These calculated values have been blurred a little, so none is exact.

Turning to beryllium substituted for germanium or silicon at the interface of Si₀.₅Ge₀.₅ grown on Si(110) (1.19 × 10¹⁴ atoms per square centimeter) (remark: the alloy is an ordered stand-in), the approximate DFT-HSE06 bulk-to-interface segregation energy ΔE_seg (Si₀.₅Ge₀.₅ bulk reference) amounts to 0.0 eV.
For a system consisting of Bi substituting for Ge or Si at the interface of Ge grown on Si₀.₂₅Ge₀.₇₅(001) (1.59 × 10¹⁴ atoms per square centimeter) (remark: the alloy is an ordered stand-in), the approximate DFT-HSE06 bulk-to-interface segregation energy ΔE_seg (Si₀.₂₅Ge₀.₇₅ bulk reference) is about -0.09 eV.
The table lists the approximate DFT-HSE06 three-dimensional migration energy for Sn hopping between interstitial positions in 3C-silicon carbide (F4̄3m, charge state +2) (remark: The final single points moved r2SCAN's barrier by +0.29 eV, so it depends on the k-points, or on which electronic state a run finds; In r2SCAN another form that isn't compact lies up to 0.3 eV below the one that the barrier counts from; At the lowest form or the saddle a carrier is only weakly bound, and spreads over much of the supercell; At the highest saddle the closed shell isn't the lowest electronic state) as 3.7 eV.
Result for P3221 SiO2(01-11) on Fm-3m Xe(110), approximate r2SCAN+rVV10 with HSE06 band edges level, CBM of SiO₂ relative to Xe: about -2.34 eV.
The Schottky barrier Φn that approximate r2SCAN with HSE06 band edges assigns to CaAg on 4H-SiC(0001) (remark: this method failed its lab check) is about 0.78 eV.
The short answer is that the approximate DFT-HSE06 (−1/−2) CTL above the VBM for the Ti–Y complex (Ti_Hf–Y_Hf) in zircon-type hafnium silicate is about 4.1 eV.
Applied to the P-doped a-Ti₀.₅₀(Si,Ge)0.50/Si₀.₅Ge₀.₅ contact (sample 9, dopant on Ge site 3 in plane 5, with 3 Ge and 1 Si neighbors), approximate HSE06+SOC gives the segregation energy relative to the bulk as -0.35 eV.
Evaluating the upper limit on E_mig for 3D diffusion for Zn hopping between interstitial positions in rhombohedral lithium tantalate (R3c, charge state +2) with approximate DFT-r2SCAN gives 2.46 eV.
With the approximate DFT-HSE06 functional, the (+1/0) CTL above the VBM for the S–O complex (S_Si–Oᵢ) in silicon-I works out to about 1.12 eV.
Note on Si on Al's site next to interstitial H in alpha-Al2O3 (R-3c): metastable (+2/+1) CTL below the CBM with approximate DFT-HSE06 is 1.94 eV.
For the three-dimensional migration energy for As hopping between interstitial positions in corundum alumina (R3̄c, charge state +5) (remark: r2SCAN's barrier changed by +0.56 eV from the smaller supercell to the larger, so it may not be converged in the cell's size), the approximate DFT-HSE06 value is 3.8 eV.
The approximate r2SCAN with hybrid band edges prediction for the VBM of Si relative to Hf₀.₅Zr₀.₅O₁.₄₅N₀.₃₆ of an amorphous Hf₀.₅Zr₀.₅O₁.₄₅N₀.₃₆/Si stack (remark: a learned potential made the glass; this method failed its lab check) is about 2.4 eV.
Method: approximate r2SCAN+rVV10; property: work of separation; structure: MgB₂(0001) deposited on Ta(111); value: about 7.17 J/m^2.
We report the approximate r2SCAN+rVV10 with HSE06 band edges VBM of BaSb₂O₆ relative to CuScO₂ for the BaSb₂O₆(101̄2)/CuScO₂(112̄0) interface as -2.33 eV.
Density functional theory with approximate r2SCAN with HSE06 band edges puts the Schottky barrier Φn for InAs(100) covered by Zr₃Ga₂ (remark: this method failed its lab check) at about -0.4 eV.
